Output of a DFT surrogate for possibly hypothetical materials (not calculations)

ML-r2SCAN with HSE06's shift run on amorphous Sb8Se65Te27 (remark: a learned potential made the glass; this method failed a lab check) finished: predicted optical band gap Eg from the Tauc plot = 0.87 eV
ML-r2SCAN with HSE06's shift run on amorphous As20Ge44Se36 (remark: a learned potential made the glass; this method failed a lab check) finished: predicted optical band gap Eg from the Tauc plot = 0.72 eV
ML-r2SCAN with HSE06's shift run on amorphous Si0.66Hf0.34O2 (remark: a learned potential made the glass; this method failed a lab check) finished: predicted optical band gap Eg from the Tauc plot = 6.21 eV
ML-r2SCAN with HSE06's shift run on amorphous Bi71Si12Al11Ti6 oxide (remark: a learned potential made the glass; this method failed a lab check) finished: predicted optical band gap Eg from the Tauc plot = 3.44 eV
ML-r2SCAN with HSE06's shift run on amorphous Hf0.45Zr0.32La0.23O1.885 (remark: a learned potential made the glass; this method failed a lab check) finished: predicted optical band gap Eg from the Tauc plot = 5.30 eV
ML-r2SCAN with HSE06's shift run on amorphous Y47Si34Zr19 oxide (remark: a learned potential made the glass; this method failed a lab check) finished: predicted optical band gap Eg from the Tauc plot = 5.65 eV
ML-r2SCAN with HSE06's shift run on amorphous Hf67Si33 oxynitride with 81% N (remark: a learned potential made the glass; this method failed a lab check) finished: predicted optical band gap Eg from the Tauc plot = 3.22 eV
ML-r2SCAN with HSE06's shift run on amorphous Sc50Al28Sr22 oxynitride with 16% N (remark: a learned potential made the glass; this method failed a lab check) finished: predicted optical band gap Eg from the Tauc plot = 4.15 eV
ML-r2SCAN with HSE06's shift run on amorphous Al85Ca15 oxide (remark: a learned potential made the glass; this method failed a lab check) finished: predicted optical band gap Eg from the Tauc plot = 5.54 eV
ML-r2SCAN with HSE06's shift run on amorphous Si0.49Ca0.29P0.22O1.82 (remark: a learned potential made the glass; this method failed a lab check) finished: predicted optical band gap Eg from the Tauc plot = 7.04 eV
ML-r2SCAN with HSE06's shift run on amorphous Ag25Ge45S26Ti4 (remark: a learned potential made the glass; this method failed a lab check) finished: predicted optical band gap Eg from the Tauc plot = 0.53 eV
ML-r2SCAN with HSE06's shift run on amorphous As21Se48Te31 (remark: a learned potential made the glass; this method failed a lab check) finished: predicted optical band gap Eg from the Tauc plot = 0.97 eV
ML-r2SCAN with HSE06's shift run on amorphous Y0.58Si0.29Al0.13O1.645 (remark: a learned potential made the glass; this method failed a lab check) finished: predicted optical band gap Eg from the Tauc plot = 5.96 eV
ML-r2SCAN with HSE06's shift run on amorphous In0.56Zn0.18Sn0.16Hf0.1O1.54 (remark: a learned potential made the glass; this method failed a lab check) finished: predicted optical band gap Eg from the Tauc plot = 2.37 eV
ML-r2SCAN with HSE06's shift run on amorphous Ag9Ge33Te58 (remark: a learned potential made the glass; this method failed a lab check) finished: predicted optical band gap Eg from the Tauc plot = 0.31 eV
ML-r2SCAN with HSE06's shift run on amorphous Nb37Ge33Si30 oxide (remark: a learned potential made the glass; this method failed a lab check) finished: predicted optical band gap Eg from the Tauc plot = 4.74 eV